Calculated results with some random noise added

Compound, Symmetry, System, Functional, Pair binding energy for a Fermi level at the conduction band's bottom [eV]
cubic BAs, F-43m, Si on B's site next to a vacancy of B, approximate HSE06, 1.26